crystal  space group  functional  predicted smallest direct gap [eV]
RaMgF$_4$  P2/c  ML-HSE  8.67
LiScTiS4  Imma  ML-r²SCAN  0.66